Compound  Symmetry  Case  Method  Remark  Result
PdBi4  P4/nbm  -  ML-r2SCAN+rVV10  -  predicted bandgap 0.0 eV
MoN/SiGe(001)  -  -  ML-r2SCAN with HSE06 band edges  this method failed a lab check  n-type Schottky barrier 0.8 eV
CaO(100) (Fm-3m)/CdS(110) (F-43m) heterostructure  -  -  ML-r2SCAN+rVV10 with HSE06 band edges  -  valence band lineup (CaO measured from CdS) -0.4 eV
Ba₂Y₂Se₅  #164  -  ML-r2SCAN+rVV10  -  predicted bandgap 1.8 eV
CaCWO₅  #61  -  ML-r2SCAN meta-GGA  -  predicted bandgap 2.4 eV
Mg2HfTiN4  R-3m  (01-18) surface  ML-DFT (PBEsol)  -  E_vac − E_VBM 4.1 eV
RbCl(100) (Fm-3m)/PbS(100) (Fm-3m) heterostructure  -  -  ML-r2SCAN+rVV10 with HSE06 band edges  -  valence band lineup (RbCl measured from PbS) -3.2 eV
LaPd₃(111) (Pm-3m) covered by BaSb₂O₆(10-11) (P-31m)  -  -  ML-r2SCAN+rVV10  this method failed a lab check  work of separation W_sep 2.0 J m-2
InGa₃O₆  #2  Fe_Ga, growth conditions most conducive to defect formation  ML-r2SCAN with HSE06 band edges  further charges may be stable  defect formation energy at mid-gap 0.2 eV
CaSnF₆(01-12) (R-3) covered by MoGe₂(001) (Pnma)  -  -  ML-r2SCAN+rVV10  this method failed a lab check  work of separation W_sep 0.8 J m-2
Ti₃AlC₂/diamond(110)  -  -  ML-r2SCAN meta-GGA  -  interface energy E_int 1.0 J m-2
C14H12CdO8S  P2/c  (010) surface, from the bulk band edges  ML-r2SCAN+rVV10  -  E_vac − E_VBM 6.1 eV
Ba₂AlInO₅  #36  -  ML-r2SCAN+U  -  me* 0.4 m_e
Ni(001) coating on Si-terminated Mo₃Si(110)  -  -  ML-r2SCAN+rVV10  this method failed a lab check  work of separation W_sep 4.3 J m-2
Ni3Ga on amorphous HfSiO4  -  -  ML-r2SCAN meta-GGA  a learned potential made the glass  unrelaxed W_sep 0.8 J m-2
Lu₅Ge₃  #140  -  ML-r2SCAN meta-GGA  -  bulk modulus B 78 GPa
Hf₄ScN₅  #87  (310) surface  ML-r2SCAN meta-GGA  -  E_ads(H) from r2SCAN -0.6 eV
MnAuZn  #189  (30-31) surface  ML-r2SCAN meta-GGA  -  surface energy σ 1.2 J m-2
interface of MgTe with HgCdTe (68.75% Hg) (substrate: CdTe(001))  -  -  ML-HSE06+SOC  this method failed a lab check  conduction band lineup (Hg₀.₆₈₇₅Cd₀.₃₁₂₅Te measured from MgTe) -1.6 eV
Rh₂AuZn₈  #12  -  ML-r2SCAN meta-GGA  -  formation energy per atom -0.3 eV atom⁻¹
Ra₃ThS₇  #44  -  ML-r2SCAN+rVV10  -  effective mass of holes 1.9 m_e
Fe₃EuO₆  #2  -  ML-r2SCAN+U  -  bulk modulus B 149 GPa
CaC₂O₄  #14  -  ML-r2SCAN meta-GGA  -  effective mass of holes 6 m_e
BiInWO₆  #163  -  ML-r2SCAN meta-GGA  -  static dielectric constant 74
La₂Zn₂Ga  #71  (010) surface  an ML model of the study of adsorption in HSE06+D4 (starting from r2SCAN's structures)  -  ΔE_S* (HSE06+D4) -3.2 eV
Ag₂ZnSiSe₄  #31  (010) surface  ML-r2SCAN meta-GGA  -  E_vac − E_VBM 5.3 eV
Zr₄BeAl₇  #187  (30-31) surface  ML-r2SCAN meta-GGA  -  surface energy σ 1.9 J m-2
crystalline Ti3Os on amorphous HfO2  -  -  ML-r2SCAN meta-GGA  a learned potential made the glass; this method failed a lab check  gate electrode EWF 3.7 eV
GdB₂/AlN(000-1)  -  -  ML-r2SCAN with HSE06 band edges  this method failed a lab check; 4f levels left out  n-type Schottky barrier 1.9 eV
Sc2Se3  Immm  Zr on Sc's site  ML-HSE06 hybrid DFT  further charges may be stable  (1+/0) CTL above the VBM 1.4 eV
crystalline Zr3WN4 on amorphous Al2O3 with 2 O/nm² between them  -  -  ML-r2SCAN meta-GGA  a learned potential made the glass; this method failed a lab check  gate electrode EWF 3.8 eV
Gd4TeSeO12  P21  -  ML-HSE06 hybrid DFT  -  predicted bandgap 4.3 eV